tetragonal Hf-Mg-Ag-Ga compound Hf2MgAg4Ga3 (P-4m2, #115) / ML-r2SCAN / imaginary dielectric function ε2 (interband only) at 1.5 eV 19
hexagonal Tb2SrSi6 (terbium strontium silicide) (P6/mmm, #191) / ML-r2SCAN / imaginary dielectric function ε2 (interband only) at 1.5 eV 27
rhombohedral Sc-Zn-Ni-Pd compound Sc3Zn2Ni6Pd (R3m, #160) / ML-r2SCAN / imaginary dielectric function ε2 (interband only) at 1.5 eV 31
TiPdIr3 (C2/m) / ML-r2SCAN / imaginary dielectric function ε2 (interband only) at 1.5 eV 47
cubic Li-Ru-Ga-Sn compound LiRuGaSn (F-43m, #216) / ML-r2SCAN / imaginary dielectric function ε2 (interband only) at 1.5 eV 9
Li5As3 (P63/mcm) / ML-r2SCAN / imaginary dielectric function ε2 (interband only) at 1.5 eV 3.1
orthorhombic PtCuP (platinum copper phosphide) (Pmn2_1, #31) / ML-r2SCAN / imaginary dielectric function ε2 (interband only) at 1.5 eV 20
La5AuAg4 (P4/mmm) / ML-r2SCAN / imaginary dielectric function ε2 (interband only) at 1.5 eV 14
tetragonal Ba-La-Zn-Ga compound Ba7LaZn8Ga8 (I4/mmm, #139) / ML-r2SCAN / imaginary dielectric function ε2 (interband only) at 1.5 eV 24
hexagonal Ca3La3RhIrCu (P-6, #174) / ML-r2SCAN / imaginary dielectric function ε2 (interband only) at 1.5 eV 21
CaCr4In5 (P4/mmm) / ML-r2SCAN / imaginary dielectric function ε2 (interband only) at 1.5 eV 25
cubic Rh-Mg compound RhMg7 (Fm-3m, #225) / ML-r2SCAN / imaginary dielectric function ε2 (interband only) at 1.5 eV 27
tetragonal La6Al5GaAg4Sn8 (I4/mmm, #139) / ML-r2SCAN / imaginary dielectric function ε2 (interband only) at 1.5 eV 28
tetragonal Sr-Al-Cu compound SrAl4Cu5 (P4/mmm, #123) / ML-r2SCAN / imaginary dielectric function ε2 (interband only) at 1.5 eV 20
TiPtGe (P63mc) / ML-r2SCAN / imaginary dielectric function ε2 (interband only) at 1.5 eV 24
Bi2TiPt (Cmmm) / ML-r2SCAN / imaginary dielectric function ε2 (interband only) at 1.5 eV 28
orthorhombic Ba-Ni-Ga compound BaNiGa3 (Cmcm, #63) / ML-r2SCAN / imaginary dielectric function ε2 (interband only) at 1.5 eV 24
hexagonal Pt-Ce compound Pt3Ce2 (P6_3/mmc, #194) / ML-r2SCAN / imaginary dielectric function ε2 (interband only) at 1.5 eV 23
trigonal Ba4SrY4Zn3In4 (P31m, #157) / ML-r2SCAN / imaginary dielectric function ε2 (interband only) at 1.5 eV 22
orthorhombic Ta-Al-Ga-Au compound Ta2Al13Ga6Au9 (Immm, #71) / ML-r2SCAN / imaginary dielectric function ε2 (interband only) at 1.5 eV 26
orthorhombic Ta-Al compound Ta7Al (Pmmm, #47) / ML-r2SCAN / imaginary dielectric function ε2 (interband only) at 1.5 eV 32
monoclinic Ca-Rh-Zn compound Ca5Rh2Zn5 (C2/m, #12) / ML-r2SCAN / imaginary dielectric function ε2 (interband only) at 1.5 eV 16
tetragonal Ti-Rh-Zn-Ga compound TiRh4Zn2Ga (P4/mmm, #123) / ML-r2SCAN / imaginary dielectric function ε2 (interband only) at 1.5 eV 23
monoclinic Y-In-Ga compound Y3In2Ga2 (C2/m, #12) / ML-r2SCAN / imaginary dielectric function ε2 (interband only) at 1.5 eV 19
orthorhombic Rh-Cu-Ta compound RhCuTa2 (Cmme, #67) / ML-r2SCAN / imaginary dielectric function ε2 (interband only) at 1.5 eV 31
Cr4GaAlC2 (P-6m2) / ML-r2SCAN / imaginary dielectric function ε2 (interband only) at 1.5 eV 24
tetragonal V-Pt-Al compound VPt6Al (P4/mmm, #123) / ML-r2SCAN / imaginary dielectric function ε2 (interband only) at 1.5 eV 38
monoclinic Nb5Sn6Te2Se3O2 (C2/m, #12) / ML-r²SCAN+rVV10 / imaginary dielectric function ε2 (interband only) at 1.5 eV 18
orthorhombic Rh-Al compound Rh7Al (Pmmm, #47) / ML-r2SCAN / imaginary dielectric function ε2 (interband only) at 1.5 eV 47
orthorhombic Rh5Sb (rhodium antimonide) (Cmmm, #65) / ML-r2SCAN / imaginary dielectric function ε2 (interband only) at 1.5 eV 49
orthorhombic Ag-Zn-Y compound Ag6Zn5Y (Cmmm, #65) / ML-r2SCAN / imaginary dielectric function ε2 (interband only) at 1.5 eV 24
tetragonal Zr5Ge4 (zirconium germanide) (P4/m, #83) / ML-r2SCAN / imaginary dielectric function ε2 (interband only) at 1.5 eV 21